## amorphous 44.9In2O3·34.8SnO2·20.3ZnO
ML-r2SCAN meta-GGA results
remark: a learned potential made the glass
static relative permittivity: 15.7

## amorphous 62Al2O3·38Ta2O5
ML-r2SCAN meta-GGA results
remark: a learned potential made the glass
static relative permittivity: 11.7

## amorphous 59.3B2O3·12.4Ta2O5·23ZrO2·5.3Sc2O3
ML-r2SCAN meta-GGA results
remark: a learned potential made the glass
static relative permittivity: 8.0

## amorphous B58Mg42 oxynitride with 29% N
ML-r2SCAN meta-GGA results
remark: a learned potential made the glass
static relative permittivity: 7.18

## amorphous Hf61Pb18Zr11Ge10 oxide
ML-r2SCAN meta-GGA results
remark: a learned potential made the glass
static relative permittivity: 19.1

## amorphous Ge27Te52Se21
ML-r2SCAN meta-GGA results
remark: a learned potential made the glass
static relative permittivity: 19.1

## amorphous Sn73Ga27 oxide
ML-r2SCAN meta-GGA results
remark: a learned potential made the glass
static relative permittivity: 14.0

## amorphous Y62Al16Zr14Sc8 oxide
ML-r2SCAN meta-GGA results
remark: a learned potential made the glass
static relative permittivity: 18.0